Estimates only: a machine-learned model predicted what each named method would give, and no value below is a calculation or measurement. Some random noise has been added.

Applied to an extra Pd atom between lattice sites at the interface that Si(001) forms with Ba (remark: an idealized interface), ML-predicted r2SCAN gives the segregation energy (energy change on moving the dopant from inside the semiconductor to its most stable interface site) as -2.02 eV.
Within ML-predicted r2SCAN, the segregation energy (minimum dopant energy over interface sites minus its energy within the semiconductor) for an interface between TaSi2 and Ge(111) containing W at an interstitial site (remark: an idealized interface) comes to about -3.6 eV.
For reference, the ML-predicted r2SCAN segregation energy for a single Ru interstitial at the interface that Si(110) forms with CaSi (remark: an idealized interface) is -1.77 eV.
The energy of segregation (dopant at the optimal interface site minus dopant in the semiconductor) that ML-predicted r2SCAN assigns to an interstitial Li atom at the amorphous Sc2O3/Si3Ge(001) interface (remark: an idealized interface; a learned potential made the glass) is -2.0 eV.
This section concerns the Ti interstitial placed at the ReSi-on-Si(111) interface (remark: an idealized interface), whose interfacial dopant segregation energy in ML-predicted r2SCAN is -1.08 eV.
